Machine-learning estimates, not calculations

Task: estimate the estimated HSE result for In on Hf's site next to interstitial vanadium (V, which isn't a vacancy) in monoclinic HfO2 (P21/c) (remark: shallow levels aren't counted).
Answer: transition level above valence band (0/-1) 4.27 eV